# Neural-network predictions for possibly hypothetical materials

Q: What does ML-DFT-r2SCAN give for LiAg5 in Immm?
A: The lowest plasma frequency is 7.6 eV.

Q: What does ML-DFT-r2SCAN give for Ba5V2Sc in I4/mcm?
A: The bulk over shear modulus is 1.9.

Q: What does ML-DFT-r2SCAN give for MgGa2TiN4 in I-42m?
A: The largest harvesting figure is 3.0 GPa.

Q: What does ML-r²SCAN and r²SCAN+rVV10 give for K3SbO4 in R3c?
A: The ionic permittivity is 4.0.